Calculated results with some random noise added

Formula, Space group, System, Method, Remark, Result
C, Fd-3m, B on C's site next to Sn on C's site, approximate HSE06, -, Ec − ε(-/0) 2.95 eV
monoclinic zirconium oxide, -, "Ni hopping between interstitial positions, q = +2", approximate r²SCAN, "At the highest saddle the closed shell isn't the lowest electronic state; If the spin changes on the way, to 2 unpaired electrons, the barrier in r2SCAN could be as low as 3.06 eV; If the spin changes on the way, to 2 unpaired electrons, the barrier in HSE06 could be as low as 2.79 eV", Em in the (1 0 0) plane 4.07 eV
α-quartz silicon(IV) oxide, -, Al_Si–As_Si pair, approximate HSE06, -, Eb (isolated defects minus complex) for Al_Si (q = 0) + As_Si (q = +1) ⇌ (Al_Si-As_Si) (q = +1) 0.69 eV
HfSiO4, I41/amd, Si on Hf's site next to Ti on Hf's site, approximate HSE06, -, Eb (isolated defects minus complex) for Si_Hf (q = -2) + Ti_Hf (q = -1) ⇌ (Si_Hf-Ti_Hf) (q = -3) -0.02 eV
ordered Hf0.5Zr0.5O2, #7, "C_O–Y_Zr pair, compositionally ordered alloy", approximate HSE06, -, ε(+/2+) − Ev 2.59 eV
bixbyite indium sesquioxide, #206, F_O–Ge_In pair, approximate HSE06, -, Eb (isolated defects minus complex) for neutral pair from neutral constituents -0.67 eV
sapphire (aluminium oxide), -, C_Al–Y_Al pair, approximate HSE06, C_Al–Y_Al(-3) can rearrange into a lower defect; C_Al–Y_Al(-3) is lower with its parts further apart; C_Al–Y_Al(-3) has rearranged away from the named sites, ε(3-/-) − Ev 6.65 eV
zinc-blende CdTe, F-43m, As on Te's site next to Ga on Cd's site, approximate HSE06, -, Eb (isolated defects minus complex) for neutral pair from neutral constituents 1.86 eV